# Learned estimates of DFT results for possibly hypothetical materials (not calculations)

ML-HSE06 run on CuGeAsS (Pmn2_1, No. 31), V_As defect (remark: further charges may be stable) finished: acceptor ionization energy (0/-1) = 0.2 eV
ML-HSE06 run on Ba2Sr(AsO4)2 (P21/c) finished: estimated band-gap energy = 6.0 eV
an ML model of a dielectric-dependent hybrid + spin-orbit coupling run on KTaO3/PbZrO3 heterojunction, (001) orientation, at the in-plane lattice constant of YInO3 (remark: this method failed a lab check) finished: VBO (first layer relative to the second layer) = -0.9 eV
ML-r2SCAN run on CsZr2Ti3NbO13 (P-1, No. 2), at 300 K finished: isotopically pure lattice thermal conductivity = 2.5 W/(m K)
ML-r²SCAN+U run on Co2SnGeF8 (I4_1md, No. 109) finished: estimated band-gap energy = 3.4 eV
ML-r2SCAN run on Y6TeO12 (R-3) finished: average linear thermal expansivity at T = 300 K = 7 ×10⁻⁶ K⁻¹
ML-r²SCAN+rVV10 run on P2/c GdTaO4(010) on P-3m1 SnS2(0001) (remark: this method failed a lab check) finished: work per unit area to separate the interface into two free surfaces = 0.3 J m⁻²
ML-r²SCAN+rVV10 with HSE06 band edges run on paraelectric BaAl2O4(0001) covered by rock-salt MgO(100) finished: VBO (film relative to the substrate) = 0.7 eV
ML-r²SCAN+rVV10 run on P-3m1 Co2AlSi2(11-20) on Pnma P2Se3(100) (remark: this method failed a lab check) finished: work per unit area to separate the interface into two free surfaces = 1.1 J m⁻²
ML-r2SCAN run on a-SiO2/a-HfO2 interface with Sc–Rb oxide interlayer (cation ratio 75:25) (remark: a learned potential made the glass; this method failed a lab check; the HfO2 is largely crystalline) finished: Vth change = -0.68 V
ML-HSE06 run on K2PaTaSe6 (Fm-3m, No. 225) finished: estimated band-gap energy = 0.7 eV
ML-r2SCAN run on MgHg2CdSe4 (I-42m, No. 121) finished: optical dielectric constant calculated with r2SCAN = 7.7
ML-r2SCAN run on Ba2AlSb3 (Cm, No. 8) finished: bulk elastic modulus = 33 GPa
ML-r2SCAN run on CuNi2P(210) slab (P4/mmm, No. 123) finished: work function Φ = 4.8 eV
ML-r²SCAN+rVV10 run on a-Sn-Zn-Ga-O (cation ratio Sn:Zn:Ga = 60:20:20) (remark: a learned potential made the glass) finished: Young's modulus of elasticity = 124 GPa
ML-r²SCAN+U and HSE06 run on Sr2Cd3W5O20 (P1) finished: static dielectric constant = 16
ML-r2SCAN run on Al3Ag2Bi3O10(011) slab (Fddd, No. 70), from the bulk band edges finished: IP = 5.2 eV
ML-r²SCAN+rVV10 run on Ag3TlAl2Se6 (I-4, No. 82) finished: estimated band-gap energy = 0.6 eV
ML-r²SCAN+rVV10 run on a-Al29Si14.3O26.1N30.6 (remark: a learned potential made the glass) finished: density = 3.1 g/cc
ML-r²SCAN+rVV10 run on LaScO3(010) (orthorhombic perovskite structure) covered by Ga(010) (remark: this method failed a lab check) finished: reversible work per unit area to separate the interface into two free surfaces = 1.3 J m⁻²
ML-r²SCAN with HSE06's shift run on amorphous Al35Ta33Mo32 oxide (remark: a learned potential made the glass; this method failed a lab check) finished: estimated Tauc-plot optical bandgap = 4.2 eV
ML-r2SCAN run on LiH2PO3 (Pna2_1, No. 33) finished: optical dielectric constant calculated with r2SCAN = 2.3
ML-r2SCAN run on a-La-Ta-Te-O (cation ratio La:Ta:Te = 43:37:20) (remark: a learned potential made the glass) finished: DC dielectric constant = 20
ML-r2SCAN run on Sb2FeIr3(02-21) slab (R-3m, No. 166) finished: work function Φ = 4.7 eV